Surrogate-model predictions

compound, space group, case, method, result
rutile GeO2, P42/mnm, Fe on Ge's site next to Na on Ge's site, ML-predicted HSE06, E_bind (energy cost of separating the pair) for Fe_Ge[−1] + Na_Ge[−2] -> (Fe_Ge–Na_Ge)[−3] 0.19 eV
tetragonal rutile SnO2, -, Si_Sn–K_i complex, ML-predicted HSE06, E_bind (energy cost of separating the pair) for neutral pair from neutral constituents 0.38 eV
4H-SiC, -, Fe_i–H_i complex, ML-predicted HSE06, E_bind (energy cost of separating the pair) for neutral pair from neutral constituents 2.25 eV
zinc oxide, -, substitutional molybdenum on the zinc site paired with substitutional potassium on the zinc site, ML-estimated HSE06, E_bind (energy cost of separating the pair) for neutral pair from neutral constituents 3.04 eV
θ-Al2O3, -, Al_i–H_i complex, surrogate HSE06, E_bind (energy cost of separating the pair) for E_F = E_v + E_g/2 1.34 eV
cuprite (Cu2O), -, F_O–Sr_Cu complex, surrogate HSE06, E_bind (energy cost of separating the pair) for F_O[0] + Sr_Cu[+1] -> (F_O–Sr_Cu)[+1] 0.64 eV
zinc-blende GaAs, -, Cd_Ga–Se_As complex, estimated HSE06, E_bind (energy cost of separating the pair) for Cd_Ga[−1] + Se_As[+1] -> (Cd_Ga–Se_As)[0] 0.56 eV
monoclinic ZrO2, -, F_O–Be_i complex, ML-estimated HSE06, E_bind (energy cost of separating the pair) for F_O[+1] + Be_i[0] -> (F_O–Be_i)[+1] 0.12 eV
diamond cubic Si, "Fd-3m, no. 227", Lu_Si–Fe_i complex, ML-HSE06, E_bind (energy cost of separating the pair) for Lu_Si[+1] + Fe_i[+1] -> (Lu_Si–Fe_i)[+2] 0.55 eV
periclase (MgO), -, Lu_Mg–C_i complex, ML-estimated HSE06, E_bind (energy cost of separating the pair) for Lu_Mg[+1] + C_i[0] -> (Lu_Mg–C_i)[+1] 0.35 eV
anatase TiO2, I41/amd, C on Ti's site next to interstitial Cr, surrogate HSE06, "E_bind (energy cost of separating the pair) for n-type limit, E_F = E_c 1.45 eV"
zircon-type ZrSiO4, -, Cl_O–F_O complex, ML-predicted HSE06, E_bind (energy cost of separating the pair) for Cl_O[+1] + F_O[−1] -> (Cl_O–F_O)[0] 1.01 eV
bixbyite In2O3, Ia-3, B on In's site next to Ge on In's site, ML-HSE06, E_bind (energy cost of separating the pair) for Fermi level at the host's own trapped hole's level 0.11 eV
beta-Si3N4, -, As_N–Hf_Si complex, estimated HSE06, E_bind (energy cost of separating the pair) for As_N[0] + Hf_Si[0] -> (As_N–Hf_Si)[0] -0.11 eV
InGaZnO4, "P2/m, no. 10", "As_In–Sc_Ga complex, alloy with ordered site occupancy", ML-predicted HSE06, E_bind (energy cost of separating the pair) for As_In[0] + Sc_Ga[0] -> (As_In–Sc_Ga)[0] 0.18 eV
wurtzite GaN, P63mc, O on N's site next to Si on N's site, ML-estimated HSE06, E_bind (energy cost of separating the pair) for O_N[+1] + Si_N[+1] -> (O_N–Si_N)[+2] -0.23 eV